# ML estimates for real and hypothetical materials (not simulated directly)

[an ML model of the study of adsorption in HSE06+D4 (starting from r2SCAN+rVV10's structures)] (110) Mn3Zn2Sb10Te20 surface (space group C222, orthorhombic): HSE06+D4 adsorption energy of oxygen = 1.20 eV
[ML-RPBE] (112) WAs surface (space group I41/amd, tetragonal): oxygen adsorption energy calculated with the RPBE functional = -0.67 eV